Rough figures, taken from calculations and perturbed at random

compound & symmetry & case & method & remark & result \\
\hline
rutile (TiO$_{2}$) & - & fluorine–vacancy defect pair ($\mathrm{F_{O}}$–$\mathrm{V_{O}}$) & approximate HSE06 & sensitive to the host's soft mode; F_O–v_O(+3) may not be converged & binding energy of the complex ($\mathrm{F_{O}}^{•}$ + $\mathrm{V_{O}}^{••}$ ⇌ ($\mathrm{F_{O}}$–$\mathrm{V_{O}}$)$^{•••}$, energy released on pairing) -0.24 eV \\
monoclinic Hf1 O4 Zr1 & No. 7 & lanthanum–yttrium defect pair ($\mathrm{La_{Zr}}$–$\mathrm{Y_{Hf}}$), ordered alloy structure & approximate HSE06 & - & binding energy of the complex ($\mathrm{La_{Zr}}$′ + $\mathrm{Y_{Hf}}$′ ⇌ ($\mathrm{La_{Zr}}$–$\mathrm{Y_{Hf}}$)′′, energy released on pairing) -0.14 eV \\
ferroelectric orthorhombic HfO$_{2}$ & - & aluminum–yttrium defect pair ($\mathrm{Al_{Hf}}$–$\mathrm{Y_{Hf}}$) & approximate HSE06 & the host may rearrange around Al_Hf–Y_Hf(+1); the host may rearrange around Al_Hf(+1) & binding energy of the complex ($\mathrm{Al_{Hf}}^{•}$ + $\mathrm{Y_{Hf}}^{×}$ ⇌ ($\mathrm{Al_{Hf}}$–$\mathrm{Y_{Hf}}$)$^{•}$, energy released on pairing) 1.37 eV \\
diamond-cubic Ge & - & arsenic–tin defect pair ($\mathrm{As_{Ge}}$–$\mathrm{Sn_{Ge}}$) & approximate HSE06 & - & binding energy of the complex (neutral pair from neutral constituents, energy released on pairing) -0.15 eV \\
3C-SiC & F-43m & B on Si's site next to O on C's site & approximate HSE06 & - & binding energy of the complex (neutral pair from neutral constituents, energy released on pairing) 3.83 eV \\
β-Ga$_{2}$O$_{3}$ & - & calcium–iron defect pair ($\mathrm{Ca_{Ga}}$–$\mathrm{Fe_{Ga}}$) & approximate HSE06 & - & binding energy of the complex ($\mathrm{Ca_{Ga}}^{×}$ + $\mathrm{Fe_{Ga}}^{•}$ ⇌ ($\mathrm{Ca_{Ga}}$–$\mathrm{Fe_{Ga}}$)$^{•}$, energy released on pairing) 0.93 eV \\
wurtzite GaN & P63mc & Al on Ga's site next to Li on Ga's site & approximate HSE06 & - & binding energy of the complex ($\mathrm{Al_{Ga}}^{×}$ + $\mathrm{Li_{Ga}}$′ ⇌ ($\mathrm{Al_{Ga}}$–$\mathrm{Li_{Ga}}$)′, energy released on pairing) 0.45 eV \\
diamond cubic Si & - & selenium–nickel defect pair ($\mathrm{Se_{Si}}$–$\mathrm{Ni_{i}}$) & approximate HSE06 & - & binding energy of the complex ($\mathrm{Se_{Si}}^{•}$ + $\mathrm{Ni_{i}}^{×}$ ⇌ ($\mathrm{Se_{Si}}$–$\mathrm{Ni_{i}}$)$^{•}$, energy released on pairing) 0.18 eV \\
cubic Y2O3 & Ia-3 & Al on Y's site next to interstitial O & approximate HSE06 & - & binding energy of the complex (neutral pair from neutral constituents, energy released on pairing) 0.81 eV \\
quartz (SiO$_{2}$) & No. 154 & magnesium–sulfur defect pair ($\mathrm{Mg_{Si}}$–$\mathrm{S_{O}}$) & approximate HSE06 & - & binding energy of the complex ($\mathrm{Mg_{Si}}$′′ + $\mathrm{S_{O}}^{×}$ ⇌ ($\mathrm{Mg_{Si}}$–$\mathrm{S_{O}}$)′′, energy released on pairing) 0.78 eV \\
zinc-blende InP & No. 216 & magnesium–selenium defect pair ($\mathrm{Mg_{In}}$–$\mathrm{Se_{P}}$) & approximate HSE06 & - & binding energy of the complex (n-type limit, E$_{F}$ = E$_{c}$, energy released on pairing) 0.67 eV \\
CuAu-I ordered InGaAs$_{2}$ & No. 115 & sulfur–silicon defect pair ($\mathrm{S_{As}}$–$\mathrm{Si_{Ga}}$), ordered alloy structure & approximate HSE06 & - & binding energy of the complex ($\mathrm{S_{As}}^{•}$ + $\mathrm{Si_{Ga}}^{•}$ ⇌ ($\mathrm{S_{As}}$–$\mathrm{Si_{Ga}}$)$^{••}$, energy released on pairing) -0.48 eV \\
orthorhombic N2 O1 Si2 & No. 36 & nitrogen–silicon divacancy ($\mathrm{V_{N}}$–$\mathrm{V_{Si}}$) & approximate HSE06 & v_N–v_Si(-2) can rearrange into a lower defect; v_N–v_Si can rearrange into a lower defect; v_N(0) can rearrange into a lower defect; v_N can rearrange into a lower defect; the host may rearrange around v_Si(-2); v_Si can rearrange into a lower defect & binding energy of the complex ($\mathrm{V_{N}}^{×}$ + $\mathrm{V_{Si}}$′′ ⇌ ($\mathrm{V_{N}}$–$\mathrm{V_{Si}}$)′′, energy released on pairing) 4.72 eV \\
corundum (Al$_{2}$O$_{3}$) & - & calcium–nitrogen defect pair ($\mathrm{Ca_{Al}}$–$\mathrm{N_{O}}$) & approximate HSE06 & - & binding energy of the complex ($\mathrm{Ca_{Al}}$′ + $\mathrm{N_{O}}^{×}$ ⇌ ($\mathrm{Ca_{Al}}$–$\mathrm{N_{O}}$)′, energy released on pairing) 0.02 eV \\
beta-Si$_{3}$N$_{4}$ & No. 176 & boron–phosphorus defect pair ($\mathrm{B_{Si}}$–$\mathrm{P_{Si}}$) & approximate HSE06 & - & binding energy of the complex (neutral pair from neutral constituents, energy released on pairing) 4.4 eV \\
tungstenite (WS$_{2}$) & No. 194 & carbon–rhenium defect pair ($\mathrm{C_{S}}$–$\mathrm{Re_{W}}$) & approximate HSE06 & the donor level of Re_W is probably too deep & binding energy of the complex ($\mathrm{C_{S}}$′ + $\mathrm{Re_{W}}^{×}$ ⇌ ($\mathrm{C_{S}}$–$\mathrm{Re_{W}}$)′, energy released on pairing) 0.32 eV \\
C & Fd-3m & Mg on C's site next to interstitial H & approximate HSE06 & - & binding energy of the complex ($\mathrm{Mg_{C}}$′ + $\mathrm{H_{i}}^{×}$ ⇌ ($\mathrm{Mg_{C}}$–$\mathrm{H_{i}}$)′, energy released on pairing) 3.9 eV \\
2H-MoS2 & P63/mmc & Re on Mo's site next to a vacancy of Mo & approximate HSE06 & the donor level of Re_Mo is probably too deep & binding energy of the complex ($\mathrm{Re_{Mo}}^{•}$ + $\mathrm{V_{Mo}}$′′ ⇌ ($\mathrm{Re_{Mo}}$–$\mathrm{V_{Mo}}$)′, energy released on pairing) 0.95 eV \\
wurtzite ZnO & P63mc & Al on Zn's site next to In on Zn's site & approximate HSE06 & - & binding energy of the complex (n-type limit, E$_{F}$ = E$_{c}$, energy released on pairing) -0.16 eV \\
monoclinic ZrO2 & P21/c & C on O's site next to Ge on Zr's site & approximate HSE06 & the host may rearrange around C_O–Ge_Zr(+6); C_O–Ge_Zr(+6) may not be converged; C_O(+6) may not be converged & binding energy of the complex ($\mathrm{C_{O}}^{••••••}$ + $\mathrm{Ge_{Zr}}^{×}$ ⇌ ($\mathrm{C_{O}}$–$\mathrm{Ge_{Zr}}$)$^{••••••}$, energy released on pairing) 1.5 eV \\
cubic Mg1 O1 & No. 225 & titanium–vacancy defect pair ($\mathrm{Ti_{Mg}}$–$\mathrm{V_{Mg}}$) & approximate HSE06 & - & binding energy of the complex ($\mathrm{Ti_{Mg}}^{•}$ + $\mathrm{V_{Mg}}$′′ ⇌ ($\mathrm{Ti_{Mg}}$–$\mathrm{V_{Mg}}$)′, energy released on pairing) 1.19 eV \\
cubic GaAs & - & beryllium–vacancy defect pair ($\mathrm{Be_{Ga}}$–$\mathrm{V_{Ga}}$) & approximate HSE06 & Be_Ga–v_Ga can rearrange into a lower defect; v_Ga can rearrange into a lower defect & binding energy of the complex (E$_{F}$ = E$_{v}$ + E$_{g}$/2, energy released on pairing) -0.35 eV \\
alpha-SnO & P4/nmm & Na on Sn's site next to a vacancy of O & approximate HSE06 & - & binding energy of the complex ($\mathrm{Na_{Sn}}$′ + $\mathrm{V_{O}}^{••}$ ⇌ ($\mathrm{Na_{Sn}}$–$\mathrm{V_{O}}$)$^{•}$, energy released on pairing) 0.67 eV \\
rhombohedral LaAlO$_{3}$ & - & hafnium–hafnium defect pair ($\mathrm{Hf_{Al}}$–$\mathrm{Hf_{Al}}$) & approximate HSE06 & the host may rearrange around Hf_Al–Hf_Al(0) & binding energy of the complex (n-type limit, E$_{F}$ = E$_{c}$, energy released on pairing) 0.6 eV \\
zinc-blende CdTe & No. 216 & chlorine–hydrogen defect pair ($\mathrm{Cl_{Te}}$–$\mathrm{H_{i}}$) & approximate HSE06 & - & binding energy of the complex ($\mathrm{Cl_{Te}}^{•}$ + $\mathrm{H_{i}}$′ ⇌ ($\mathrm{Cl_{Te}}$–$\mathrm{H_{i}}$)$^{×}$, energy released on pairing) 1.46 eV \\
zircon-type ZrSiO$_{4}$ & - & lanthanum–nitrogen defect pair ($\mathrm{La_{Zr}}$–$\mathrm{N_{O}}$) & approximate HSE06 & La_Zr–N_O(+3) may not be converged; the host may rearrange around La_Zr–N_O(+3); the host may rearrange around N_O(+4) & binding energy of the complex ($\mathrm{La_{Zr}}$′ + $\mathrm{N_{O}}^{••••}$ ⇌ ($\mathrm{La_{Zr}}$–$\mathrm{N_{O}}$)$^{•••}$, energy released on pairing) 1.6 eV \\
hexagonal La$_{2}$O$_{3}$ & No. 164 & silicon–hydrogen defect pair ($\mathrm{Si_{La}}$–$\mathrm{H_{i}}$) & approximate HSE06 & - & binding energy of the complex ($\mathrm{Si_{La}}$′ + $\mathrm{H_{i}}$′ ⇌ ($\mathrm{Si_{La}}$–$\mathrm{H_{i}}$)′′, energy released on pairing) 0.34 eV \\
alpha-quartz GeO$_{2}$ & - & silicon–hydrogen defect pair ($\mathrm{Si_{Ge}}$–$\mathrm{H_{i}}$) & approximate HSE06 & - & binding energy of the complex (neutral pair from neutral constituents, energy released on pairing) -0.43 eV \\
c-BN & - & sulfur–silicon defect pair ($\mathrm{S_{N}}$–$\mathrm{Si_{B}}$) & approximate HSE06 & - & binding energy of the complex (E$_{F}$ = E$_{v}$ + E$_{g}$/2, energy released on pairing) -1.96 eV \\
3C-GaP & - & cadmium–hydrogen defect pair ($\mathrm{Cd_{Ga}}$–$\mathrm{H_{i}}$) & approximate HSE06 & - & binding energy of the complex ($\mathrm{Cd_{Ga}}$′ + $\mathrm{H_{i}}$′ ⇌ ($\mathrm{Cd_{Ga}}$–$\mathrm{H_{i}}$)′′, energy released on pairing) -0.66 eV \\